Crystal; Space group; Functional; Remark; Result
Zn3InPSe3 (11-20); R3m, no. 160; ML-r2SCAN+rVV10; -; surface energy 0.62 J/m2
amorphous Si0.56Ti0.44OxNy (N/(N+O) = 0.18); -; ML-DFT-r2SCAN; a learned potential made the glass; static dielectric constant 10.6
Pb3O4; P-421c; ML-GW (G0W0@r2SCAN); -; estimated band gap 2.52 eV
VFe4Au3 (110); P4/mmm, no. 123; ML-DFT-r2SCAN; -; adsorption energy of H by r2SCAN -0.60 eV